Values estimated by a neural network for materials that may not exist (not simulated directly)

Zr4LiSi4 (P-6m2); ML-r2SCAN meta-GGA; plasma frequency: 2.89 eV
silver containing dissolved tin at 750 kelvin; ML-r2SCAN meta-GGA; free energy of segregation to grain boundaries: -0.13 eV